Estimates for ideal, clean interfaces

Task: estimate the ML-r2SCAN+rVV10 result for the body-centered tetragonal In(101)/bcc Cr(110) interface.
Answer: work of separation 2.4 J/m²

Task: estimate the ML-r2SCAN+rVV10 result for the hexagonal Sc5Ge3(0001)/fluorite-type PrH2(111) interface.
Answer: work of separation 1.6 J/m²

Task: estimate the ML-r2SCAN+rVV10 result for the cubic ScPt3(111)/hexagonal MoTe2(0001) interface (remark: this method failed a lab check: work of separation).
Answer: work of separation 1.2 J/m²

Q: What does ML-r2SCAN+rVV10 give for Co(0001) on Re-terminated ReB2(0001) (remark: this method has passed no lab check, and failed one on pairs that react)?
A: The work of separation is 5.2 J/m².

Q: What does ML-r2SCAN+rVV10 give for the tetragonal AlInAs2(001) [zincblende (100)]/cubic LiBr(100) interface?
A: The work of separation is 0.3 J/m².

Task: estimate the ML-r2SCAN+rVV10 result for the fcc Al(111)/cubic BaMoO3(100) interface.
Answer: work of separation 1.9 J/m²

Q: What does ML-r2SCAN+rVV10 give for the hcp Lu(0001)/C49 ZrSi2(010) interface?
A: The work of separation is 3.8 J/m².

Task: estimate the ML-r2SCAN+rVV10 result for the trigonal Ag2F(10-10)/cubic Fe3O4(110) interface.
Answer: work of separation 1.7 J/m²

Q: What does ML-r2SCAN+rVV10 give for the orthorhombic V6Si5(010)/fcc Co(100) interface?
A: The work of separation is 5 J/m².

Q: What does ML-r2SCAN+rVV10 give for the hexagonal BeO(11-20)/cubic RbBr(110) interface?
A: The work of separation is 0.3 J/m².

Q: What does ML-r2SCAN+rVV10 give for the hexagonal ScB2(0001)/hexagonal Nb2AlC(0001) interface?
A: The work of separation is 8.7 J/m².

Q: What does ML-r2SCAN+rVV10 give for the rhombohedral Ti5Al2C3(0001)/cubic BaNbO3(100) interface?
A: The work of separation is 2.7 J/m².

Task: estimate the ML-r2SCAN+rVV10 result for the tetragonal CuAu(001)/trigonal SiTe2(01-11) interface.
Answer: work of separation 1.9 J/m²

Q: What does ML-r2SCAN+rVV10 give for the cubic SrTl(111)/cubic K2SnCl6(100) interface (remark: this method failed a lab check: work of separation)?
A: The work of separation is 1.3 J/m².

Task: estimate the ML-r2SCAN+rVV10 result for Pnma YCuS2(100) on P4mm PbTiO3(100).
Answer: work of separation 1.2 J/m²

Task: estimate the ML-r2SCAN+rVV10 result for Fe(110) on Ta2O5(100) (remark: this method failed a lab check: a work of adhesion's change between two substrates).
Answer: work of separation 1.6 J/m²

Task: estimate the ML-r2SCAN+rVV10 result for the cubic Nb3Ge(100)/rhombohedral BiAlO3(11-20) interface (remark: this method failed a lab check: work of separation).
Answer: work of separation 3.3 J/m²

Task: estimate the ML-r2SCAN+rVV10 result for the bcc Nb(110)/cubic AgBr(111) interface (remark: this method failed a lab check: work of separation).
Answer: work of separation 2.1 J/m²

Q: What does ML-r2SCAN+rVV10 give for the tetragonal YSi2(103)/orthorhombic RuB2(100) interface?
A: The work of separation is 2.7 J/m².

Task: estimate the ML-r2SCAN+rVV10 result for the cubic Xe(110)/orthorhombic OsAs2(101) interface.
Answer: work of separation 0.3 J/m²

Task: estimate the ML-r2SCAN+rVV10 result for the tetragonal BaNb4O6(001)/tetragonal SnO2(110) interface (remark: this method failed a lab check: work of separation).
Answer: work of separation 1.5 J/m²

Q: What does ML-r2SCAN+rVV10 give for the hexagonal CuS(0001)/hexagonal Mg(0001) interface?
A: The work of separation is 2.7 J/m².

Task: estimate the ML-r2SCAN+rVV10 result for the bcc W(111)/cubic ZnS(111)B interface (remark: this method failed a lab check: work of separation).
Answer: work of separation 2.2 J/m²

Task: estimate the ML-r2SCAN+rVV10 result for the bcc Na(110)/cubic BaSnO3(110) interface (remark: this method failed a lab check: work of separation).
Answer: work of separation 1.5 J/m²